Estimated by a model fitted to DFT

According to ML-estimated r2SCAN+rVV10, Pnma CaSnO3(001) on Cmcm Sr2Ta2O7(010) has a work of separation of 1.17 J/m².

At the ML-estimated r2SCAN+rVV10 level, a film of YGa2 (10-11) (P6/mmm) on Ni3Sn4 (100) (C2/m) shows a work of separation of 2.7 J/m².

At the ML-estimated r2SCAN+rVV10 level, a film of Mo3Si (111) (Pm-3n) on Hf (0001) (P63/mmc) shows a work of separation of 4.47 J/m².

At the ML-estimated r2SCAN+rVV10 level, a film of SrH2 (100) (Pnma) on TlI (010) (Cmcm) shows a work of separation of 0.43 J/m².

At the ML-estimated r2SCAN+rVV10 level, Im-3m Ta(110) on P-31m BaSb2O6(10-11) (remark: this method failed a lab check: work of separation) shows a work of separation of 3.67 J/m².

At the ML-estimated r2SCAN+rVV10 level, P-3m1 PtSe2(0001) on Pnnm CuSe2(001) shows a work of separation of 0.35 J/m².

According to ML-estimated r2SCAN+rVV10, a film of PdHg (101) (P4/mmm) on Ni2Si (100) (Pnma) has a work of separation of 2.56 J/m².

According to ML-estimated r2SCAN+rVV10, a film of RuSi (110) (P213) on Rb2O (110) (Fm-3m) has a work of separation of 2.03 J/m².

At the ML-estimated r2SCAN+rVV10 level, a film of Cs2SnCl6 (100) (Fm-3m) on IrF3 (10-14) (R-3c) shows a work of separation of 0.79 J/m².

According to ML-estimated r2SCAN+rVV10, a film of Tm (0001) (P63/mmc) on SrZrO3 (100) (Pm-3m) (remark: this method failed a lab check: work of separation) has a work of separation of 2.16 J/m².

At the ML-estimated r2SCAN+rVV10 level, Pd (111)/N-terminated tungsten carbide-type TaN (0001) (remark: this method has passed no lab check, and failed one on pairs that react) shows a work of separation of 2.51 J/m².

At the ML-estimated r2SCAN+rVV10 level, a film of YCo5 (11-21) (P6/mmm) on ZrNi3 (0001) (P63/mmc) shows a work of separation of 3.94 J/m².

At the ML-estimated r2SCAN+rVV10 level, Pbcn W2C(111) on Fm-3m HfN(100) shows a work of separation of 3.64 J/m².

At the ML-estimated r2SCAN+rVV10 level, a film of LiI (111) (Fm-3m) on Se (10-10) (P3121) shows a work of separation of 0.26 J/m².

At the ML-estimated r2SCAN+rVV10 level, Fm-3m ScAs(100) on R-3m LiRhO2(10-14) (remark: this method failed a lab check: work of separation) shows a work of separation of 1.79 J/m².

At the ML-estimated r2SCAN+rVV10 level, a film of Y3Ge5 (010) (Fdd2) on GeS (100) (Pnma) (remark: this method failed a lab check: work of separation) shows a work of separation of 0.68 J/m².

At the ML-estimated r2SCAN+rVV10 level, Im-3m Li(100) on Pm-3m TiRu(100) shows a work of separation of 2.6 J/m².

According to ML-estimated r2SCAN+rVV10, a film of MgPSe3 (0001) (R-3) on ScAl3C3 (0001) (P63/mmc) has a work of separation of 1.29 J/m².

According to ML-estimated r2SCAN+rVV10, P212121 As2O5(100) on I-42m Cu2HgSiTe4(001) has a work of separation of 1.31 J/m².

According to ML-estimated r2SCAN+rVV10, a film of V (100) (Im-3m) on Rb2P3 (111) (Fmmm) (remark: this method failed a lab check: work of separation) has a work of separation of 2.4 J/m².

According to ML-estimated r2SCAN+rVV10, P-3m1 Ta2C(0001) on P3121 IrGe4(0001) has a work of separation of 4.25 J/m².

At the ML-estimated r2SCAN+rVV10 level, a film of YMg (100) (Pm-3m) on ZrSe2 (0001) (P-3m1) (remark: this method failed a lab check: work of separation) shows a work of separation of 2.08 J/m².

At the ML-estimated r2SCAN+rVV10 level, a film of MgAu (110) (Pm-3m) on NbAs2 (20-1) (C2/m) shows a work of separation of 1.82 J/m².

At the ML-estimated r2SCAN+rVV10 level, a film of SrCN2 (01-12) (R-3m) on CdO (100) (Fm-3m) shows a work of separation of 0.75 J/m².